Throughout this document, values are a machine-learned model's estimates of what the named functional would produce, not calculations or measurements. Some random noise has been added.

Evaluating the minimum segregation energy (interface minus semiconductor interior, at the most favourable site) for Lu3Si5 on Si(111) with an extra Pd atom between lattice sites at the interface (remark: an idealized interface) with ML-r2SCAN gives about -1.4 eV.
With the ML-r2SCAN functional, the interfacial segregation energy for an interstitial Au atom at the Zr5Ge3/Si(110) interface (remark: an idealized interface) works out to about -3.0 eV.
ML-r2SCAN puts the interfacial segregation energy for interstitial Ni at the interface that Ge(111) forms with Mo3Ge (A15) (remark: an idealized interface) at -1.6 eV.
At the ML-r2SCAN level, the segregation energy (dopant energy at the best interface site minus that inside the semiconductor) for N at a site normally held by Si at the interface of Si(111) with an overlayer of V3Pd (remark: an idealized interface) is about -2.3 eV.
For an extra B atom between lattice sites at the interface of Si(111) with an overlayer of Au3Zn (relaxed from COD 1510522) (remark: an idealized interface), ML-r2SCAN gives the dopant segregation energy (best interface site relative to the semiconductor interior, negative if the interface is preferred) as -2.5 eV.
